Neural-network predictions for materials that may not exist.

Crystal, Method, Remark, Zero-frequency dielectric constant
amorphous Co51Si49 oxynitride with 50% N, ML-r2SCAN meta-GGA, a learned potential made the glass, 10.3
amorphous Si60Zr33B7 oxide, ML-r2SCAN meta-GGA, a learned potential made the glass, 7.39
a-(HfO₂)₀.₉₁(TiO₂)₀.₀₉, ML-r2SCAN meta-GGA, a learned potential made the glass, 19.9
a-(HfO₂)₀.₉₃(Y₂O₃)₀.₀₃₇(La₂O₃)₀.₀₃₂, ML-r2SCAN meta-GGA, a learned potential made the glass, 19.6
a-As₄₀Sb₂₃S₃₇, ML-r2SCAN meta-GGA, a learned potential made the glass, 17.1
a-Bi₈As₁₃Te₇₉, ML-r2SCAN meta-GGA, a learned potential made the glass, 36.2
a-Si₀.₆₁Al₀.₃₉O₀.₄₄₆N₀.₉₀₆, ML-r2SCAN meta-GGA, a learned potential made the glass, 8.6
amorphous Cu76Bi24 oxide, ML-r2SCAN meta-GGA, a learned potential made the glass, 17.3
a-(Al₂O₃)₀.₅₈₇(TiO₂)₀.₃₆₅(HfO₂)₀.₀₄₈, ML-r2SCAN meta-GGA, a learned potential made the glass, 12.4
amorphous Si61B39 oxynitride with 34% N, ML-r2SCAN meta-GGA, a learned potential made the glass, 4.66
a-Al₀.₇₂B₀.₁₅La₀.₁₃O₀.₇₆₆N₀.₄₉, ML-r2SCAN meta-GGA, a learned potential made the glass, 11.3
a-(HfO₂)₀.₇₈(TiO₂)₀.₁₅(ZrO₂)₀.₀₇, ML-r2SCAN meta-GGA, a learned potential made the glass, 20.7
a-(TeO₂)₀.₈₇(La₂O₃)₀.₁₃, ML-r2SCAN meta-GGA, a learned potential made the glass, 19.2
a-Ni₂₁Ge₄₄Sb₇Te₂₈, ML-r2SCAN meta-GGA, a learned potential made the glass, 26.6
a-Hf₀.₇₇Lu₀.₂₃O₀.₇₅₄N₀.₇₅₄, ML-r2SCAN meta-GGA, a learned potential made the glass, 23.2
a-Si₉₀H₁₀ (density 2.258 g/cm³), ML-r2SCAN meta-GGA, a learned potential made the glass, 15.5
a-(ZnO)₀.₅₂₁(GeO₂)₀.₃₇₅(Ga₂O₃)₀.₀₄₂(ZrO₂)₀.₀₆₂, ML-r2SCAN meta-GGA, a learned potential made the glass, 11.6
a-Ge₄₃Si₂₅Se₃₂, ML-r2SCAN meta-GGA, a learned potential made the glass, 15.6
a-(SnO₂)₀.₇₇₅(ZnO)₀.₁₇₈(Ga₂O₃)₀.₀₄₇, ML-r2SCAN meta-GGA, a learned potential made the glass, 14.5
a-In₂₀Te₅₇S₂₃, ML-r2SCAN meta-GGA, a learned potential made the glass, 27.4
amorphous Ge21Sb16Te63, ML-r2SCAN meta-GGA, a learned potential made the glass, 36.7
amorphous Zn54In32Sn14 oxide, ML-r2SCAN meta-GGA, a learned potential made the glass, 14.7
a-In₄₈Ga₂₅Se₂₇, ML-r2SCAN meta-GGA, a learned potential made the glass, 26.0
a-(Al₂O₃)₀.₃₈(Bi₂O₃)₀.₁₇₁(PbO)₀.₃₂₆(TiO₂)₀.₁₂₄, ML-r2SCAN meta-GGA, a learned potential made the glass, 15.6
a-Si₀.₉₁Al₀.₀₉O₁.₃₀₃N₀.₄₃₄, ML-r2SCAN meta-GGA, a learned potential made the glass, 5.16
"a-Ge₅₀N₅₀ (at.%, density 2.800 g/cm³)", ML-r2SCAN meta-GGA, a learned potential made the glass, 13.0
a-(Ta₂O₅)₀.₈₈₇(WO₃)₀.₁₁₃, ML-r2SCAN meta-GGA, a learned potential made the glass, 19.1
a-(GeO₂)₀.₅₉₁(HfO₂)₀.₃₇₃(In₂O₃)₀.₀₃₆, ML-r2SCAN meta-GGA, a learned potential made the glass, 11.2
a-Si₀.₆₅Al₀.₃₅O₀.₇₁₃N₀.₇₄₂, ML-r2SCAN meta-GGA, a learned potential made the glass, 7.7
a-Sb₆₂S₃₈, ML-r2SCAN meta-GGA, a learned potential made the glass, 32.1
a-(Ga₂O₃)₀.₄₅₅(ZnO)₀.₃₇₄(In₂O₃)₀.₁₇₁, ML-r2SCAN meta-GGA, a learned potential made the glass, 12.8
amorphous Ge38In2Se60, ML-r2SCAN meta-GGA, a learned potential made the glass, 12.9